NiGa4Sb4Te (R3m), O on Sb's site by ML-r²SCAN+rVV10 with HSE06 band edges (remark: further charges may be stable) => (0/-) thermodynamic transition level above the valence band edge 0.14 eV
SrS3 (Aea2), Cl on S's site by ML-r²SCAN+rVV10 with HSE06 band edges (remark: further charges may be stable) => (0/-) thermodynamic transition level above the valence band edge 0.26 eV
PbY2Si2S8 (No. 9), Y antisite on the Pb site (YPb) by ML-HSE06 (remark: further charges may be stable) => (0/-) thermodynamic transition level above the valence band edge 2.95 eV
GaSb (No. 216), native Sb interstitial (Sb_i) by ML-HSE06 (remark: further charges may be stable) => (0/-) thermodynamic transition level above the valence band edge 0.60 eV
Rb2TiTe5 (No. 140), Ca on the Rb site (CaRb) by ML-HSE06 (remark: further charges may be stable) => (0/-) thermodynamic transition level above the valence band edge 1.08 eV
ordered Cd0.5Zn0.5Se (No. 122), Al on the Zn site (AlZn) by ML-r²SCAN+rVV10 with HSE06 band edges (remark: further charges may be stable) => (0/-) thermodynamic transition level above the valence band edge 2.30 eV
BSe (No. 160), B vacancy defect (VB) by ML-r²SCAN+rVV10 with HSE06 band edges (remark: further charges may be stable) => (0/-) thermodynamic transition level above the valence band edge 0.41 eV
ordered Ge0.25Si0.75 (No. 115), B on the Ge site (BGe) by ML-r²SCAN with HSE06 band edges (remark: further charges may be stable) => (0/-) thermodynamic transition level above the valence band edge 0.02 eV
LuVO4 (P2/c), Lu on V's site by ML-HSE06 (remark: further charges may be stable) => (0/-) thermodynamic transition level above the valence band edge 0.84 eV
Li10N3I (No. 187), Li antisite on the N site (LiN) by ML-HSE06 (remark: further charges may be stable) => (0/-) thermodynamic transition level above the valence band edge 2.54 eV
BaW2TeO9 (No. 4), Rb on the Ba site (RbBa) by ML-r²SCAN with HSE06 band edges (remark: further charges may be stable) => (0/-) thermodynamic transition level above the valence band edge 1.03 eV
K3BAs2 (No. 15), H interstitial (H_i) by ML-r²SCAN+rVV10 with HSE06 band edges (remark: further charges may be stable) => (0/-) thermodynamic transition level above the valence band edge 0.98 eV
YCu3Al2O6 (No. 12), Li on the Al site (LiAl) by ML-r²SCAN with HSE06 band edges (remark: further charges may be stable) => (0/-) thermodynamic transition level above the valence band edge 0.57 eV
Be2Ge2As3P (No. 5), Al on the Ge site (AlGe) by ML-r²SCAN with HSE06 band edges (remark: further charges may be stable) => (0/-) thermodynamic transition level above the valence band edge 0.03 eV
CaGa2S4 (Fddd), N on S's site by ML-r²SCAN with HSE06 band edges (remark: further charges may be stable) => (0/-) thermodynamic transition level above the valence band edge 0.97 eV
Al11O15N (No. 1), Hf on the Al site (HfAl) by ML-r²SCAN with HSE06 band edges (remark: further charges may be stable) => (0/-) thermodynamic transition level above the valence band edge 6.03 eV
Bi2Te3 (No. 109), Te vacancy defect (VTe) by ML-r²SCAN+rVV10 with HSE06 band edges (remark: further charges may be stable) => (0/-) thermodynamic transition level above the valence band edge 0.63 eV
CsSbH2Cl8 (No. 2), Sr on the Cs site (SrCs) by ML-HSE06 (remark: further charges may be stable) => (0/-) thermodynamic transition level above the valence band edge 2.80 eV
ZnTiO3 (No. 161), H interstitial (H_i) by ML-HSE06 (remark: further charges may be stable) => (0/-) thermodynamic transition level above the valence band edge 4.29 eV
kesterite Ag2ZnSnS4, P on the S site (PS) by ML-DD-RSH-CAM (remark: further charges may be stable) => (0/-) thermodynamic transition level above the valence band edge 1.29 eV
C32H28F6N8O4Zn (P-1), Se on F's site by ML-r²SCAN+rVV10 with HSE06 band edges (remark: further charges may be stable) => (0/-) thermodynamic transition level above the valence band edge 2.32 eV
Cu2InAlTe4 (No. 82), N on the Te site (NTe) by ML-HSE06 (remark: further charges may be stable) => (0/-) thermodynamic transition level above the valence band edge 0.04 eV
C8H8DyNO9 (No. 2), Dy vacancy defect (VDy) by ML-HSE06 (remark: further charges may be stable; 4f levels left out) => (0/-) thermodynamic transition level above the valence band edge 1.67 eV
Zr6Bi11BO30 (No. 2), Bi vacancy defect (VBi) by ML-r²SCAN with HSE06 band edges (remark: further charges may be stable) => (0/-) thermodynamic transition level above the valence band edge 0.89 eV